crystal & space group & theory & 589 nm absorption coefficient due to k-conserving transitions [per μm] \\
\hline
HgSrNaKSbAs & Pmc2$_{1}$ & ML-r2SCAN+rVV10 shifted to the HSE06 gap & 21.2 \\
orthorhombic RaSnSi2Se6 & No. 63 & ML-r2SCAN shifted to the HSE06 gap & 0.0 \\
SnHgAg$_{2}$F$_{8}$ & F222 & ML-r2SCAN shifted to the HSE06 gap & 0.0 \\
YAlB$_{2}$O$_{6}$ & R-3 & ML-r2SCAN shifted to the HSE06 gap & 0.0 \\
Mo$_{2}$UK$_{2}$O$_{10}$ & Pnma & ML-r2SCAN shifted to the HSE06 gap & 0.0 \\
KPd3AlTh3O10(OH)2 & P1 & ML-r2SCAN shifted to the HSE06 gap & 0.5 \\
YBS$_{3}$ & P2$_{1}$/m & ML-r2SCAN shifted to the HSE06 gap & 0.0 \\
SrMgTi2Te3O3 & P-1 & ML-r2SCAN shifted to the HSE06 gap & 19.3 \\
Np$_{2}$Li$_{2}$SrNa$_{6}$Br$_{16}$ & Imma & ML-r2SCAN+rVV10 shifted to the HSE06 gap & 0.0 \\
Mo$_{2}$BiCsO$_{8}$ & P2/c & ML-r2SCAN shifted to the HSE06 gap & 0.0 \\
AuLiF$_{4}$ & C2/c & ML-r2SCAN shifted to the HSE06 gap & 0.0 \\
Ca3LaSb3 & R-3 & ML-r2SCAN+rVV10 shifted to the HSE06 gap & 23.9 \\
ZrPO$_{4}$ & I4$_{1}$md & ML-r2SCAN+U shifted to the HSE06 gap & 0.0 \\
CrMgSi$_{4}$O$_{10}$ & P4/ncc & ML-r2SCAN+U shifted to the HSE06 gap & 0.0 \\
Ni$_{2}$RbS$_{3}$ & R-3m & ML-r2SCAN shifted to the HSE06 gap & 20.1 \\
CaNiC$_{2}$O$_{6}$ & R-3 & ML-r2SCAN+U shifted to the HSE06 gap & 0.0 \\
CeTe$_{2}$F$_{12}$ & P-1 & ML-r2SCAN+rVV10 shifted to the HSE06 gap & 0.0 \\
BaZnNH & P3m1 & ML-r2SCAN shifted to the HSE06 gap + spin-orbit coupling & 0.2 \\
LuSrIO$_{6}$ & P-31c & ML-r2SCAN shifted to the HSE06 gap & 0.0 \\
GaSbSnO$_{5}$ & C2/c & ML-r2SCAN shifted to the HSE06 gap & 0.0 \\
Ba$_{2}$CsIO$_{6}$ & Fm-3m & ML-r2SCAN shifted to the HSE06 gap & 0.0 \\
BaCr2Se4 & C2221 & ML-r2SCAN shifted to the HSE06 gap & 16.0 \\
LiAu$_{3}$Se$_{2}$ & I4$_{1}$32 & ML-r2SCAN shifted to the HSE06 gap & 5.5 \\
monoclinic KTm2InGeS7 & P2_1, #4 & ML-r2SCAN shifted to the HSE06 gap & 0.0 \\